Surrogate-model predictions

* o-HfO₂ (Pca2₁), Si_Hf-Lu_Hf pair: surrogate hybrid DFT (HSE06) pairing energy for Lu_Hf⁻ + Si_Hf²⁻ ⇌ (Lu_Hf-Si_Hf)³⁻ (> 0 is attractive) -0.1 eV